Surrogate-model predictions (not calculations)

| formula | symmetry | case | functional | remark | result |
|---|---|---|---|---|---|
| Si-Sr-B-O-N glass (cation ratio Si:Sr:B = 83:11:6, N/(N+O) = 0.39) | - | - | ML-r²SCAN+rVV10 | a learned potential made the glass | density (d) 2.81 g/cm³ |
| triclinic Br₃InTi | #2 | - | ML-r²SCAN+U+rVV10 | without LO-TO splitting | highest phonon wavenumber at q = 0 (without LO–TO splitting) 262 cm⁻¹ |
| cubic zinc(II) selenide | #216 | F atom occupying a Se lattice site (FSe), in the growth that favours it most | ML-r²SCAN with HSE06 band edges | further charges may be stable | defect formation energy E^f for a mid-gap Fermi level 1.14 eV |
| monoclinic As₈S₉ | #13 | Ga atom occupying an As lattice site (GaAs) | an ML model of the study of a defect (r²SCAN+rVV10, against HSE06's band edges) | further charges may be stable | ΔH_f of the defect at E_F = E_VBM + E_g/2 in its most favorable growth limit 1.29 eV |